About these data: all values are estimated by a machine-learned model of the named method and are neither calculated nor measured. Some random noise has been added.

The short answer is that the surrogate r2SCAN meta-GGA bulk-to-interface segregation energy for a single zinc atom replacing Si at the plane of contact between CuGa<sub>2</sub> and Si(111) (remark: an idealized interface) is -0.58 eV.
The predicted pair binding energy for neutral defects (positive means attraction) for C on O's site next to Ca on Zn's site in wurtzite ZnO (P63mc), using surrogate HSE06 hybrid DFT, is -0.1 eV.
For a system consisting of an interstitial scandium atom next to an interstitial titanium atom in zinc telluride (ZnTe), the surrogate HSE06 hybrid DFT E_b (neutral pair from neutral constituents, isolated defects minus complex) is 0.85 eV.
In surrogate HSE06 hybrid DFT, the binding energy (positive if they attract) (between neutral defects) associated with the C-Ru pair (C_i–Ru_i) in Si is 1.57 eV.
The table lists the surrogate r2SCAN meta-GGA interface segregation energy (referenced to the dopant inside the semiconductor, negative if the best interface site attracts it) for a single boron atom replacing Si at the plane of contact between a-Y<sub>0.8</sub>Al<sub>0.2</sub>O<sub>1.5</sub> and Si(001) (remark: an idealized interface; a learned potential made the glass) as -0.7 eV.
For an interface holding fluorine at a dose of 3.4e14 cm^-2 between W(110) and Ta<sub>2</sub>C(01-11) (anti-CdI2 type) (remark: not checked against measurements), the surrogate r2SCAN meta-GGA interfacial work of separation is 1.64 J/m2.
Entry for substitutional gallium on the Si site in the interfacial region of C<sub>49</sub>-TiSi<sub>2</sub>/SiGe(110) (remark: an idealized interface): surrogate r2SCAN meta-GGA energy of segregation (dopant at the optimal interface site minus dopant in the semiconductor) = about -0.3 eV.
This section concerns the ScGe/Si(001) interface with one magnesium atom in place of a host Si atom (remark: an idealized interface), whose dopant segregation energy (best interface site relative to the semiconductor interior, negative if the interface is preferred) in surrogate r2SCAN meta-GGA is -2.40 eV.
